Estimates, from a fitted model

Columns: ML-estimated Debye θ [K]; ML-estimated atomic volume [Å³]; ML-estimated room-temperature thermal conductivity [W/(cm K)]; ML-estimated shear modulus [gigapascals]; ML-estimated highest Γ-point phonon frequency [cm⁻¹]
SrKAs: 220, 33.7, 0.0154, 15, 163
Li4Cu0.84Ni0.16TeO6: 525, 9.39, 0.0296, 52, 721
NaB: 445, 18.06, 0.247, 21, 953
La7Fe3Mo2O21: 409, 12.85, 0.0224, 62, 774
CuCoSb: 325, 15.17, 0.235, 55, 258
Zr₅Ge₂.₇₈Ru₀.₂₂: 353, 19.50, 0.106, 77, 282
CuNiPb: 215, 15.91, 0.283, 33, 235
GdRu₄Sb₁₂: 262, 23.2, 0.0256, 53, 240
CeAuAl: 206, 22.4, 0.068, 32, 259
RuIn₂: 315, 18.75, 0.0433, 64, 233
Ca₃Pd₂O₇: 453, 11.98, 0.0391, 62, 624
GaAs₀.₃Sb₀.₇: 289, 26.5, 0.112, 37, 250
LiP₂: 438, 18.10, 0.0342, 25, 543
Pt₇Hf₃: 271, 16.50, 0.145, 90, 172
hexagonal BaNbS₂ [No. 187]: 291, 22.9, 0.0238, 38, 352
SrAs0.85PtS0.15: 229, 23.2, 0.082, 34, 260
B₁.₁Rh₀.₉₆C₀.₀₄: 513, 9.86, 0.263, 110, 776
Gd₂Cu₅Pd₅: 269, 15.94, 0.394, 45, 246
Tb₄IRh: 168, 28.4, 0.0087, 20, 170
orthorhombic NaMn₁.₃Pt₀.₇O₄ [No. 62]: 404, 10.99, 0.0326, 54, 674
tetragonal KBa₄Sc₃O [No. 140]: 143, 41.7, 0.0089, 8, 255
Sb₂TeBr: 159, 32.7, 0.0077, 13, 175
LuPdCo₄: 325, 13.98, 0.237, 61, 294
orthorhombic La₀.₀₂ScCoP₀.₉₈ [No. 62]: 490, 14.05, 0.054, 90, 405